SrMg2Ru (P4/nmm, #129) by ML-r²SCAN => luminous transmittance of a 10 nm thick film 30 %
La8P3Te4Se (R-3m) by ML-r2SCAN+rVV10 => atomization energy per atom 5.6 eV atom⁻¹